At the ML-r²SCAN+rVV10 level, the (11-1) surface of C5H8O7P2S2 (space group No. 15) (from the bulk band edges) shows an ionisation energy of 6.31 eV.
According to ML-r2SCAN meta-GGA, Ag14AuSn (space group No. 38) has a predicted band gap of 0.00 eV.